clinoatacamite Cu2(OH)3Cl / ML-HSE / estimated VBM–CBM gap 3.69 eV
CuZn(110) deposited on YTaO4(−111) (M′-fergusonite type) / ML-r2SCAN+rVV10 (remark: this method failed a lab check) / work of separation 0.68 J m-2
Dy9H11S8 in R-3m / ML-r2SCAN+rVV10 / shear modulus 66 GPa
TlAl3As4 in Pmn2_1, orthorhombic, calculated at 300 K / ML-r²SCAN / lattice thermal conductivity κl in the absence of isotopic disorder 11.5 W/(m·K)
BaSn5O11 in Cmm2, orthorhombic / ML-r²SCAN (remark: without LO-TO splitting) / top zone-centre optical mode 770 cm^-1
Pt(111) on Ca-ended CaTiO3(010) (orthorhombic perovskite structure) / ML-r2SCAN+rVV10 with HSE06 band edges / electron injection barrier 1.74 eV
Zn5Pt3 (001) in P4/mmm, tetragonal / ML-r²SCAN / surface energy per unit area 1.08 J m-2
LaIr5Si2 (103) in Immm, orthorhombic / an ML model of the study of adsorption in HSE06+D4 (starting from r2SCAN's structures) / ΔE_ads(CO) at the HSE06-D4 level -2.65 eV